Task: estimate the ML-r2SCAN result for a (110)-oriented surface of Ga₃Ge₄Ir₃ in Im-3m.
Answer: work function 4.5 eV

Q: What does ML-r²SCAN+rVV10 give for a (010)-oriented surface of CuMoV₂ in Immm?
A: The work function is 4.7 eV.

Q: What does ML-r²SCAN+rVV10 give for a (112)-oriented surface of SbSn₂ in I4₁/amd?
A: The work function is 4.3 eV.

Q: What does ML-r2SCAN give for the (3-2-12) surface of Fe7CoSb6 in R-3?
A: The work function is 4.6 eV.

Q: What does ML-r²SCAN+rVV10 give for a (100)-oriented surface of NiOsSb₂ in P4/nmm?
A: The work function is 4.6 eV.

Q: What does ML-PBEsol give for the (11-22) surface of LuCo3Mo2 in P6/mmm?
A: The work function is 4.2 eV.

Task: estimate the ML-r²SCAN+rVV10 result for a (105)-oriented surface of Bi₂Pt₂Rb in I4/mmm.
Answer: work function 3.2 eV

Q: What does ML-r2SCAN give for a (111)-oriented surface of Co₅Ga₄Sb₂ in C2/m?
A: The work function is 4.4 eV.